Surrogate-model predictions

crystal & functional & remark & work of separation [J/m²] \\
\hline
cubic LaMg$_3$ (100)/tetragonal NbRu (110) interface & ML-predicted r²SCAN+rVV10 & - & 2.62 \\
hexagonal Er (10$\bar{1}$0)/cubic Ca (110) interface & ML-predicted r²SCAN+rVV10 & - & 1.45 \\
monoclinic CuAl (001)/cubic Rh (100) interface & ML-predicted r²SCAN+rVV10 & - & 4.71 \\
cubic Na (110)/cubic MgAl$_2$O$_4$ (110) interface & ML-predicted r²SCAN+rVV10 & this method failed a lab check: work of separation & 0.98 \\